These calculated values have been blurred a little, so none is exact

approximate HSE06 predicts that sulfur at a nitrogen site in cubic BN (remark: at or just beyond a band edge in HSE06) has a transition level above valence band (+1/-1) of 5.82 eV. approximate HSE06 predicts that a nearest-neighbor pair of a nitrogen atom at an interstitial site and a nitrogen interstitial in wurtzite GaN in P63mc (remark: at or just beyond a band edge in HSE06) has a position of the 0/-1 level above the VBM of 3 eV. approximate HSE06 gives the Zr_Hf substitutional defect in the first coordination shell of H at an interstitial site in m-HfO2 a ε(+1/-1) above the valence band maximum of 3.95 eV. approximate HSE06 predicts that N at an O site paired with a vacant Al site in rhombohedral LaAlO3 has a ε(+1/-3) − E_V of 2.05 eV. approximate HSE06 predicts that a complex of Hf substituting for Al and one Hf atom in place of a host Al atom at nearest-neighbour separation in wurtzite AlN has a thermodynamic 0/-1 level above the valence band of 4.33 eV. approximate HSE06 gives Hf on Al's site next to N on O's site in alpha-Al2O3 (remark: Hf_Al–N_O(+4) may not be converged) a transition level above valence band (+4/+2) of 0.41 eV. approximate HSE06 predicts that Si on Hf's site next to a vacancy of Hf in zircon-type HfSiO4 (remark: the host may rearrange around Si_Hf–v_Hf(+2); the host may rearrange around Si_Hf–v_Hf(+1)) has a location of ε(+2/+1) above the valence band edge of 0.68 eV. approximate HSE06 predicts that nitrogen replacing an oxygen atom in Cu2O in Pn-3m has an energy of the +1/0 transition above the valence band top of -0.48 eV. approximate HSE06 hybrid DFT gives Si on C's site next to vanadium (V, which isn't a vacancy) on Si's site in 4H-SiC in P63mc a (+2/+3) CTL above the VBM of 0.14 eV. approximate HSE06 gives a Cl atom occupying an O site paired with Ta in place of one Zr atom in monoclinic ZrO2 in P21/c a transition level above valence band (0/-2) of 4.63 eV. approximate HSE06 predicts that Mg substituting for Hf paired with Y at a site normally held by Zr at nearest-neighbour distance in Hf0.5Zr0.5O2 in hafnia's polar orthorhombic form, with Hf and Zr in alternate (001) planes (remark: the host may rearrange around Mg_Hf–Y_Zr(0)) has a transition level above valence band (0/-1) of 0.95 eV. approximate HSE06 predicts that substitutional phosphorus on the silicon sublattice paired with a hydrogen atom at an interstitial site in orthorhombic Si2N2O has an energy of the 0/-2 transition above the valence band top of 5.42 eV. approximate HSE06 gives O vacancy in bixbyite Sc2O3 a 0/-1 level relative to the VBM of 5.54 eV. approximate HSE06 predicts that N at a C site in cubic diamond (C) has a ε(+1/0) above the valence band maximum of 3.15 eV. approximate HSE06 predicts that a vacancy of W next to interstitial H in 2H-WSe2 in P63/mmc has a E(+1/0) − E_VBM of 0.37 eV. approximate HSE06 gives S occupying one P site immediately neighbouring a single Ga vacancy in zinc-blende GaP a position of the -1/-2 level above the VBM of 0.79 eV. approximate HSE06 predicts that the Si_Zn-Sn_Zn pair in wurtzite ZnO (remark: Si_Zn–Sn_Zn(+4) may not be converged) has a transition level above valence band (+4/+2) of 0.99 eV. approximate HSE06 predicts that As replacing a Si atom next to an As atom occupying a Si site in Si-I has a +1/0 charge-state transition energy above the VBM of 0.77 eV. approximate HSE06 gives interstitial O paired with Sn occupying one In site at nearest-neighbour distance in InGaZnO4 in P2/m (an ordered alloy) a ε(+2/+1) − E_V of -0.13 eV. approximate HSE06 predicts that Al on Si's site in zircon, ZrSiO4 has a 0/-1 charge-state transition energy above the VBM of 0.9 eV. approximate HSE06 predicts that interstitial H as a nearest neighbour of a vacant As site in cubic BAs (remark: v_As–H_i(0) can rearrange into a lower defect; v_As–H_i(-1) can rearrange into a lower defect; v_As–H_i can rearrange into a lower defect) has a transition level above valence band (0/-1) of 0.94 eV. approximate HSE06 predicts that a Cu atom occupying a Ga site beside Be in place of one Ga atom in zinc-blende GaAs has a -2/-3 level, VBM-referenced of 0.72 eV. approximate HSE06 gives Ge at a site normally held by Si as a nearest neighbour of P substituting for Si in α-quartz SiO2 (remark: the host may rearrange around Ge_Si–P_Si(-1)) a transition level above valence band (+1/-1) of 5.83 eV.